These calculated values have been blurred a little, so none is exact

According to approximate HSE06, Ti on Al's site in wurtzite AlN (space group P63mc) has a +1/0 transition level relative to the CBM (downward) of 2.12 eV.

According to approximate HSE06, Ba on Hf's site next to Sc on Hf's site in monoclinic HfO2 (space group P21/c) (remark: the host may rearrange around Ba_Hf–Sc_Hf(0); the host may rearrange around Ba_Hf–Sc_Hf(-1)) has a E_C − ε(0/-1) of 4.78 eV.

According to approximate HSE06, B occupying one C site as a nearest neighbour of one Al atom in place of a host Si atom in 3C-SiC has a binding energy (Fermi level at mid-gap) of -0.43 eV.

At the approximate r2SCAN level, Ta interstitial [+3] in GaN (space group P63mc) (wurtzite) (remark: In r2SCAN a form with the displaced host atom further from the guest, or the host further rearranged, lies up to 0.2 eV below the lowest compact form) shows a diffusion barrier (within the (0 0 1) plane) of 0.98 eV.

According to approximate HSE06, the 1NN complex of Mg on the Hf sublattice with one Y atom in place of a host Hf atom in HfZrO4 (space group Pc) (an ordered alloy) (remark: Mg_Hf–Y_Hf(-3) can rearrange into a lower defect; Mg_Hf–Y_Hf can rearrange into a lower defect) has a transition level above valence band (-1/-3) of 1.68 eV.